Surrogate-model predictions

[ML-estimated HSE06] wurtzite ZnO, Lu_Zn substitutional defect directly beside F at a site normally held by O: Fermi-level-dependent binding energy at the valence band's top = -0.59 eV
[ML-predicted r2SCAN] anatase TiO2, Fe interstitial in the +2 charge state: migration barrier = 0.8 eV
[estimated HSE06] Hf0.5Zr0.5O2 in hafnia's polar orthorhombic form, with Hf and Zr in alternate (001) planes, In on the Hf site next to a N atom at an interstitial site: binding energy (positive if they attract) (Fermi level at mid-gap) = -0.03 eV
[estimated HSE06] wurtzite AlN, As substituting for N next to a Ge_Al substitution: fixed-charge binding energy (q = +2) = -0.27 eV
[ML-predicted HSE06] bixbyite Sc2O3, nearest-neighbor pair of a Ni atom at an interstitial site and Zn on the Sc site: energy released by the reaction Zn_Sc(0) + Ni_i(+2) → Zn_Sc–Ni_i(+2) = 1.35 eV
[ML-estimated HSE06] α-Al2O3, nearest-neighbor pair of a P atom occupying an O site and Fe in place of one Al atom (remark: shallow levels aren't counted): transition level above valence band (+2/+1) = 2.23 eV
[estimated r2SCAN] Ga2O3 (C2/m), migration of interstitial Pd, β-phase, charge +3: energy barrier for diffusion (excluding formation) = 0.97 eV
[ML-predicted HSE06] monoclinic HfO2, complex of a hafnium atom occupying an oxygen site and a niobium atom occupying a hafnium site: binding energy of the pair in charge state -2 = 1.27 eV
[ML-estimated HSE06] zinc-blende ZnS, Ag_Zn substitutional defect in the first coordination shell of substitutional Ta on the Zn site: association energy for Ag_Zn(0) + Ta_Zn(+1) → Ag_Zn–Ta_Zn(+1) = 0.18 eV
[ML-predicted HSE06] β-Si3N4, P at a site normally held by N and Hf on the Si sublattice on neighbouring sites: pair binding energy at total charge -1 = 0.25 eV
[ML-predicted HSE06] zinc-blende AlAs, F_As-Sr_Al complex (remark: shallow levels aren't counted): (0/-1) level measured from the valence band maximum = 1.31 eV
[ML-predicted HSE06] alpha-quartz SiO2 (P3221), N_O-Te_O pair: binding energy of the 0 complex = 0.73 eV
[estimated HSE06] In0.5Ga0.5As, with In and Ga in alternate (001) planes (the real alloy is mostly random), interstitial B atom in charge state -1: migration barrier = 1.04 eV
[surrogate HSE06] 4H-SiC, O on the Si site next to Ti replacing a Si atom (remark: shallow levels aren't counted): E_C − ε(0/-1) = 0.42 eV
[ML-r2SCAN] fcc Au, Sb_Au–V_Au complex: rate-limiting migration barrier = 0.68 eV
[ML-r2SCAN] TiC (Fm-3m), Zn_C bound to a nearest-neighbour C vacancy, rock-salt: migration enthalpy = 4.36 eV
[surrogate HSE06] bulk hexagonal BN, complex of substitutional Mg on the B sublattice and a Co atom at an interstitial site: fixed-charge binding energy for Mg_B(0) + Co_i(+2) → Mg_B–Co_i(+2) = 1.84 eV
[ML-estimated HSE06] Si2N2O (Cmc21), cadmium atom occupying a silicon site beside boron on the silicon site (remark: shallow levels aren't counted): E(0/-1) − E_VBM = 1.2 eV
[surrogate HSE06] wurtzite GaN, complex of oxygen replacing a nitrogen atom and substitutional titanium on the gallium sublattice: stabilization energy of the pair in O_N(+1) + Ti_Ga(+1) → O_N–Ti_Ga(+2) = -0.59 eV
[ML-r2SCAN] Si (Fd-3m), Zn migration by the vacancy mechanism, diamond-cubic, on Si's site, paired with a vacancy of Si, charge +2: activation energy for migration = 1.21 eV
[estimated r2SCAN] C (Fd-3m), cadmium migration by the vacancy mechanism, diamond-cubic, on C's site, paired with a vacancy of C, charge +1: long-range migration barrier = 8.36 eV
[ML-HSE06] InGaZnO4 (P2/m), Ag on In's site next to a vacancy of Ga, an ordered alloy (remark: shallow levels aren't counted): -2/-4 charge-state transition energy above the VBM = 2.3 eV
[ML-estimated HSE06] baddeleyite (ZrO2), Cl on O's site next to In on Zr's site (remark: shallow levels aren't counted): thermodynamic charge transition level (+4/+2) from the valence band = 0.44 eV
[surrogate HSE06] tetragonal SrTiO3, Y_Ti-Cr_i pair (remark: shallow levels aren't counted): ε(0/-1) − E_V = 3.18 eV